A fitted model's guesses (not calculations).

Cu8Al (space group I4/mmm) was studied in ML-r²SCAN, where its resistivity times mean free path along best axis equals 7.4 ×10⁻¹⁶ Ω m².
Within ML-r²SCAN, Ru2In5P (space group I4/mmm) is found to have a resistivity times mean free path along best axis of 16.3 ×10⁻¹⁶ Ω m².